Rough figures, taken from calculations and perturbed at random.

The migration barrier within the (0 0 1) plane for interstitial silver (Ag_i) diffusion in tin oxide (SnO) (P4/nmm, no. 129, tetragonal, singly positive), according to approximate r2SCAN, is 0.06 eV.
Modelling Sb migration by the interstitial mechanism in Al2O3 (C2/m, θ-phase, charge +5) with approximate HSE06, one finds that the energy barrier for migration along [0 1 0] is 2.8 eV.
Note that the approximate HSE06 energy barrier for migration along [0 0 1] for diffusion of zirconium-site lanthanum via zirconium vacancies in zirconium oxide (ZrO2) (P21/c, no. 14, monoclinic, net charge -5) is 2.3 eV.
Note on Br migration by the interstitial mechanism in SnO2 (P42/mnm, rutile, charge +1): energy barrier for migration along [0 0 1] with approximate r2SCAN is 0.8 eV.
Based on approximate r2SCAN, the 3D migration barrier for Zr migration by the interstitial mechanism in ZnS (F-43m, zinc-blende, charge +2) is estimated at 0.79 eV.
For interstitial hafnium (Hf_i) diffusion in indium phosphide (InP) (F-43m, no. 216, zinc-blende, net charge +4), the approximate HSE06 3D migration barrier is about 2.27 eV.
The value we adopt for the approximate r2SCAN energy barrier for migration along [0 1 0] of diffusion of nickel-site niobium via nickel vacancies in nickel silicide (NiSi) (Pnma, no. 62, orthorhombic) is about 1.6 eV.
